Estimates from a network trained on simulations for real and hypothetical materials (not first-principles results)

Formula; Symmetry; Functional; Result
tetragonal Ca4TeS3; P4_32_12; ML-DFT-r2SCAN; electron effective mass 0.52 m_e
Mg3CdSe2O2; P-43m; ML-DFT-r2SCAN; mh* 1.32 m_e